Estimated by a model fitted to DFT

| compound | symmetry | case | method | result |
|---|---|---|---|---|
| zircon-type ZrSiO4 | - | Ga_Zr-W_Si pair | estimated HSE06 | binding energy of the +1 complex 1.07 eV |
| monoclinic Ga2O3 | - | Fe in place of one Ga atom paired with Ti in place of one Ga atom | ML-HSE06 | neutral-state association energy 0.29 eV |
| wurtzite GaN | - | As_Ga-Y_Ga complex | ML-HSE06 | binding energy of the neutral pair 0.34 eV |
| wurtzite ZnO | P63mc | nearest-neighbour configuration of La substituting for Zn and Mg on the Zn sublattice | ML-predicted HSE06 | stabilization energy of the pair in La_Zn(+1) + Mg_Zn(0) → La_Zn–Mg_Zn(+1) 0.02 eV |
| rutile GeO2 | - | N substituting for O and an extra C atom between lattice sites side by side | ML-predicted HSE06 | fixed-charge binding energy for N_O(0) + C_i(+1) → N_O–C_i(+1) 2.47 eV |
| bixbyite Y2O3 | - | F on O's site next to Sn on Y's site | estimated HSE06 | binding energy with the Fermi level at the conduction band's bottom 0.71 eV |
| quartz (SiO2) | #154 | vanadium at an interstitial site paired with Li at an interstitial site | ML-HSE06 | binding energy (positive if they attract) (Fermi level at the valence band's top) -1.51 eV |
| cubic BAs | F-43m | nearest-neighbour pair of interstitial H and one Se atom in place of a host As atom | estimated HSE06 | pair binding energy (Se_As(+1) + H_i(-1) → Se_As–H_i(0)) 1.18 eV |